Estimates from a network trained on simulations for possibly hypothetical materials (not simulated directly):

crystal & space group & system & functional & remark & result \\
\hline
Ca3Nd3(BO3)5 & P63mc & - & ML-r²SCAN & - & electronic permittivity 3.32 \\
R-3c GaF$_3$(01-12)/Pm-3m CsPbCl$_3$(100) & - & - & ML-r²SCAN+rVV10 with HSE06 band edges & - & valence offset (film less substrate) -6.32 eV \\
amorphous Si46Y27B27 oxide & - & - & ML-r²SCAN+rVV10 & a learned potential made the glass & density 3.14 g/cm³ \\
triclinic MoLaO$_4$Br & P-1, triclinic & carbon replacing oxygen (C$_{O}$) & ML-DD-RSH-CAM & further charges may be stable & transition level above valence band (+1/0) 2.28 eV \\
melt-quenched amorphous lead silicon oxide (Si/(Pb+Si) = 0.13) & - & - & ML-r²SCAN & a learned potential made the glass & static dielectric constant 18.4 \\
trigonal Mg$_2$TeSe & P3m1, trigonal & vanadium replacing magnesium & ML-DD-RSH-CAM & further charges may be stable & transition level above valence band (+1/0) 1.13 eV \\
I4$_1$/a CaZnF$_4$(001)/Pbam PbZrO$_3$(100) & - & - & ML-r²SCAN+rVV10 with HSE06 band edges & - & valence offset (film less substrate) -4.44 eV \\
ReB2 on InGaP2(001) & - & - & ML-r²SCAN with HSE06 band edges & this method failed a lab check & electron barrier 0.73 eV \\
trigonal W$_6$PoO$_6$S$_5$ & P31m, trigonal & - & ML-r²SCAN & - & electronic permittivity by r2SCAN 9.1 \\
trigonal W$_2$Rh$_6$Os$_2$CrNb & P3, trigonal & - & ML-r²SCAN & - & formation energy -0.23 eV/atom \\
hexagonal InZnV$_4$C$_2$ & P-6m2, hexagonal & - & ML-HSE & - & predicted band gap 0.00 eV \\
double perovskite MgBa$_2$TeO$_6$ & - & - & ML-r²SCAN & without LO-TO splitting & highest zone-center phonon 707 cm-1 \\
Fm-3m Mg$_2$Ge(110)/P6$_3$/mmc MoSe$_2$(0001) & - & - & ML-r²SCAN+rVV10 with HSE06 band edges & - & valence offset (film less substrate) 0.98 eV \\
tetragonal GaRh$_2$ & I4/mcm, tetragonal & - & ML-r²SCAN & - & mean linear thermal expansion at 300 K 10.5 ppm/K \\
monoclinic Sr$_5$P$_8$ & C2/m, monoclinic & carbon replacing phosphorus (C$_{P}$) & ML-r²SCAN+rVV10 with HSE06 band edges & further charges may be stable & transition level above valence band (+1/0) 0.44 eV \\
monoclinic Hf$_3$InN$_5$ & P2$_1$/m, monoclinic & neutral vacancy on the nitrogen sublattice (V$_{N}$), N-rich & ML-r²SCAN & - & formation energy 1.87 eV \\
tetragonal Ga$_2$AsN & I-42d, tetragonal & (110) facet, from the bulk band edges & ML-HSE & - & ionization potential 5.37 eV \\
tetragonal Sc$_4$CuN$_4$ & I4/mmm, tetragonal & neutral vacancy on the nitrogen sublattice (V$_{N}$), N-rich & ML-r²SCAN & - & formation energy 2.90 eV \\
GaAsP (62.5% P)/GaAsP (68.75% P) interface on GaAs$_{0.375}$P$_{0.625}$(110) & - & - & ML-HSE06 + SOC & this method failed a lab check & electron barrier from the first layer into the second 0.00 eV \\
monoclinic W$_2$HfO$_8$ & P2/c, monoclinic & (100) facet & ML-r²SCAN & - & ionization potential 9.04 eV \\
melt-quenched amorphous Zr–Hf–Si–S (47 at.% Zr, 14 at.% Hf, 15 at.% Si and 24 at.% S) & - & - & ML-r²SCAN+rVV10 & a learned potential made the glass & density 6.87 g/cm³ \\
crystalline AlZn/amorphous HfSiO$_4$, with 4.5 O/nm² at the interface & - & - & ML-r²SCAN & a learned potential made the glass & unrelaxed work of separation 2.09 J/m² \\
Sc2Pd5Bi3 & Pm & - & ML-r²SCAN+rVV10 & - & formation energy -0.60 eV/atom \\
Mg3Ag2Zn2 & I4mm & (110) surface & ML-r²SCAN & - & surface energy 0.83 J/m2 \\
triclinic Bi$_2$Gd$_4$O$_9$ & P1, triclinic & - & ML-HSE & - & electronic permittivity 4.08 \\
monoclinic PtGe$_4$ & P2$_1$/m, monoclinic & - & ML-r²SCAN+rVV10 & - & plasma frequency 4.14 eV \\
tetragonal U$_3$H$_{13}$RuSe$_9$O$_{12}$ & I4/m, tetragonal & - & ML-r²SCAN+rVV10 & - & electron effective mass 16.9 m_e \\
trigonal MgSrOTe & P3m1, trigonal & - & ML-r²SCAN & - & predicted band gap 2.60 eV \\
NiGa2MoO6 & C2/c & - & ML-HSE & - & electronic permittivity 4.41 \\
Hf2SiGe & I-42m & - & ML-HSE & - & predicted band gap 0.00 eV \\
orthorhombic PtNiAl$_2$ & Cmcm, orthorhombic & (001) facet & ML-r²SCAN & - & work function 4.66 eV \\
CsTa3O6(SeO3)2 & P-3m1 & Ba replacing Cs & ML-r²SCAN with HSE06 band edges & further charges may be stable & transition level above valence band (+1/0) 4.13 eV \\